Wherever a method is named below, the value is a machine-learned estimate of what it would give, not a calculation or measurement. Some random noise has been added.

Note that the ML-estimated r2SCAN+rVV10 separation energy per unit area (after relaxation, impurity kept on the side that minimizes the energy) for the W(110)/Hf-ended aluminium diboride-type HfB2(0001) junction incorporating 5.9e14 H atoms per square centimetre (remark: this method has passed no lab check, and failed one on pairs that react) is 4.1 J/m².
For the Na(110)-on-B-ended MoB2(0001) (rhombohedral MoB2 structure) interface carrying 4.2 Si atoms per square nanometre (remark: this method has passed no lab check, and failed one on pairs that react), we find the ML-estimated r2SCAN+rVV10 relaxed film-substrate work of separation to be about 1.74 J/m².
For Sn(100) deposited over 10.6 F atoms per square nanometre on ZrO2(001) (tetragonal zirconia structure) (remark: this method failed a lab check: a work of adhesion's change between two substrates), ML-estimated r2SCAN+rVV10 gives the film-substrate work of separation (including relaxation, with the impurity remaining on the surface where it is more stable) as 1.3 J/m2.
Note that the ML-estimated r2SCAN+rVV10 relaxed work of separation (impurity left on the energetically preferred surface) for Sn(100) on CuAl2-type Mo2B(101) with 6.6e14 S atoms per square centimetre where the two meet (remark: this method has passed no lab check, and failed one on pairs that react) is about 0.70 J/m².
[ML-estimated r2SCAN+rVV10] The interfacial work of separation (both surfaces relaxed, impurity retained by the one that binds it more strongly) for LaInO3(100) (orthorhombic perovskite structure) covered first with 12.8 P atoms per square nanometre and then with V(110) (remark: this method failed a lab check: a work of adhesion's change between two substrates) is 1.34 J/m2.
With the ML-estimated r2SCAN functional, the relaxed separation work (lower of the values for leaving the impurity on the film or on the substrate) for Sn(100) bonded to anti-anatase-type Mo2N(101) with 3.9 F atoms per square nanometre in between (remark: not checked against measurements) works out to about 0.8 J/m2.
Applied to Au(111) in contact with NbC(110) (rock salt structure) across an interface containing a sheet density of 1.2e15 Cl atoms per cm² (remark: not checked against measurements), ML-estimated r2SCAN gives the relaxed work of separation (cost per unit area of detaching the film, with the impurity on the more favourable face) as 0.9 J/m2.
Within the ML-estimated r2SCAN+rVV10 approximation, the relaxed work of separation (cost per unit area of detaching the film, with the impurity on the more favourable face) for an interface holding Cl at a dose of 1.3e15 cm^-2 between Sb(0001) and Zr-ended ZrB2(0001) (aluminium diboride structure) (remark: this method has passed no lab check, and failed one on pairs that react) takes the value 0.6 J/m².
What does ML-estimated r2SCAN give for the relaxed work of separation (impurity left on the energetically preferred surface) of β-gallia-type Ga2O3(100) coated with Rh(001), with 7.1 N atoms per square nanometre at the boundary (remark: not checked against measurements)? about 0.3 J/m².
If you need the relaxed separation energy per unit area for Mo(110)/Ru-ended caesium chloride-type RuSi(111) with O at a dose of 6.8e14 cm^-2 between film and substrate (remark: not checked against measurements), ML-estimated r2SCAN gives 2.0 J/m2.
The ML-estimated r2SCAN+rVV10 value of the interfacial work of separation (both surfaces relaxed, impurity retained by the one that binds it more strongly) for Mg(0001) deposited over 8.9 atoms of O per square nanometre on FeB-type TiB(210) (remark: this method has passed no lab check, and failed one on pairs that react) is 1.1 J/m².
In the case of the Mo(110)/Ti-ended PbTiO3(100) (tetragonal perovskite structure) boundary decorated with a sheet density of 7.7e14 C atoms per cm² (remark: this method failed a lab check: a work of adhesion's change between two substrates), the relaxed work of adhesion from ML-estimated r2SCAN+rVV10 is about 1.2 J/m2.
In this work, the relaxed interfacial work of separation for a film of Ni(111) on Al2O3(100) (β-gallia structure) with a sheet density of 1.0e15 Cl atoms per cm² at the interface (remark: this method failed a lab check: a work of adhesion's change between two substrates) at the ML-estimated r2SCAN+rVV10 level is 0.41 J/m2.
